{"formula": "BL HgIn2S4", "xc": "ML-r2SCAN+rVV10", "remark": "this method failed a lab check", "reversible work of separation per unit interface area [J m⁻²]": 0.439}
{"formula": "bilayer Bi2Se3 (group 2)", "xc": "ML-r2SCAN+rVV10", "remark": "this method failed a lab check", "reversible work of separation per unit interface area [J m⁻²]": 0.287}
{"formula": "bilayer CaHBr", "xc": "ML-r2SCAN+rVV10", "remark": "this method failed a lab check", "reversible work of separation per unit interface area [J m⁻²]": 0.278}
{"formula": "bilayer BiS2", "xc": "ML-r2SCAN+rVV10", "remark": "this method failed a lab check", "reversible work of separation per unit interface area [J m⁻²]": 0.374}
{"formula": "bilayer Nb2S", "xc": "ML-r2SCAN+rVV10", "remark": "this method failed a lab check", "reversible work of separation per unit interface area [J m⁻²]": 0.554}
{"formula": "BL As2SeS2", "xc": "ML-r2SCAN+rVV10", "remark": "this method failed a lab check", "reversible work of separation per unit interface area [J m⁻²]": 0.294}
{"formula": "BL TaCoTe4", "xc": "ML-r2SCAN+rVV10", "remark": "this method failed a lab check", "reversible work of separation per unit interface area [J m⁻²]": 0.357}
{"formula": "bilayer Li2PdBi4", "xc": "ML-r2SCAN+rVV10", "remark": "this method failed a lab check", "reversible work of separation per unit interface area [J m⁻²]": 0.413}